formula  space group  system  method  remark  result
Li$_{16}$BeCl$_{18}$  C222, no. 21  -  ML-DFT (r2SCAN)  -  formation energy -2.03 eV/atom
a-ZnO on a 4H-SiC substrate  -  -  ML-r²SCAN with hybrid band edges  a learned potential made the glass; this method failed a lab check  electron barrier -1.85 eV
Ir$_2$In$_3$ (0001) surface  P-3m1, no. 164  -  ML-RPBE  -  adsorption energy of O by RPBE 0.97 eV
rubidium telluride (Rb$_2$Te)  Fm-3m, no. 225  (111) surface plane  ML-DFT (r2SCAN)  -  ionization potential 3.44 eV